Surrogate-model predictions

{"formula": "I4/mmm Pa(101) on F-43m InAs(110)", "xc": "ML-predicted r2SCAN+rVV10", "remark": "this method failed a lab check: work of separation", "work of separation (WoS) [J m⁻²]": 2.18}
{"formula": "cubic ZrW2 (111) with a hexagonal Nb2GaC (0001) overlayer", "xc": "ML-predicted r2SCAN+rVV10", "work of separation (WoS) [J m⁻²]": 6.27}